Task: estimate the ML-r²SCAN+rVV10 result for Zr2AlB2 in P-6m2.
Answer: estimated band gap 0.00 eV

Task: estimate the ML-r2SCAN meta-GGA result for Sc14LiSb in P-6m2, #187.
Answer: estimated band gap 0.00 eV

Task: estimate the ML-r²SCAN+rVV10 result for the (0001) facet of KCo3O2 in P-3m1, #164.
Answer: ionization potential 1.85 eV

Q: What does ML-r²SCAN, from the Fermi surface give for CaSnGe2 in Pnma, #62?
A: The mean plasma frequency is 2.58 eV.

Task: estimate the ML-r²SCAN+rVV10 result for Y2CuSn in P4/mmm, #123.
Answer: bulk modulus 72 GPa

Q: What does ML-r2SCAN meta-GGA give for TaGa3 in I4/mmm?
A: The shear modulus is 90 GPa.

Task: estimate the ML-r²SCAN+rVV10 result for Sn2Se3S in I2_12_12_1, #24.
Answer: estimated band gap 1.11 eV

Task: estimate the ML-HSE06 hybrid DFT result for Tl2LuSc5Se10 in Pm.
Answer: estimated band gap 1.83 eV

Q: What does ML-r²SCAN+rVV10 give for Cr(110) on Sr-ended SrSnO3(010) (orthorhombic perovskite structure) (remark: this method failed a lab check)?
A: The work of separation is 1.22 J/m².

Q: What does ML-r²SCAN+rVV10 with HSE06 band edges give for P63/mmc Lu(10-11) on C2/m GaTe(20-1) (remark: this method failed a lab check)?
A: The electron barrier is 1.13 eV.

Task: estimate the ML-r²SCAN+rVV10 result for amorphous Y16Se49Te35 (remark: a learned potential made the glass).
Answer: formation energy -0.44 eV/atom

Task: estimate the ML-r²SCAN with HSE06 band edges result for F on O's site in Bi2Ti4O11 in C2/c (remark: further charges may be stable).
Answer: transition level above valence band (+1/0) 3.54 eV